## W$_{2}$C(010) on top of SrSiO$_{3}$(100), fit 2
ML-r²SCAN+rVV10 with HSE06 band edges results
remark: this method failed a lab check
E$_{c}$ − E$_{F}$ at the interface: 1.7 eV

## Ta$_{5}$B$_{6}$(111) on top of ZrSe$_{3}$(001)
ML-r²SCAN+rVV10 with HSE06 band edges results
remark: this method failed a lab check
E$_{c}$ − E$_{F}$ at the interface: 0.1 eV

## CrO$_{2}$(100) on top of MgSiAs$_{2}$(001)
ML-r²SCAN+rVV10 with HSE06 band edges results
remark: this method failed a lab check
E$_{c}$ − E$_{F}$ at the interface: 1.4 eV

## ScPd$_{3}$(111) on top of Sr$_{2}$Sn(101)
ML-r²SCAN+rVV10 with HSE06 band edges results
remark: this method failed a lab check
E$_{c}$ − E$_{F}$ at the interface: 0.2 eV

## P-3m1 TiSe2(0001) on P21/c HfO2(11-1)
ML-r²SCAN+rVV10 with HSE06 band edges results
remark: this method failed a lab check
E$_{c}$ − E$_{F}$ at the interface: 3.5 eV

## PrH$_{2}$(111) on top of SiC$_{2}$N$_{4}$(111)
ML-r²SCAN+rVV10 with HSE06 band edges results
remark: this method failed a lab check; 4f levels left out
E$_{c}$ − E$_{F}$ at the interface: 1.9 eV

## Im-3m W(110) on Pnma MoO3(100)
ML-r²SCAN+rVV10 with HSE06 band edges results
remark: this method failed a lab check
E$_{c}$ − E$_{F}$ at the interface: 0.2 eV

## Fddd TiSi2(111) on P42/mnm ZnSb2O6(100)
ML-r²SCAN+rVV10 with HSE06 band edges results
remark: this method failed a lab check
E$_{c}$ − E$_{F}$ at the interface: -0.5 eV